crystal; symmetry; method; G [GPa]
ScAg2Ga; F-43m; ML-r²SCAN; 22.3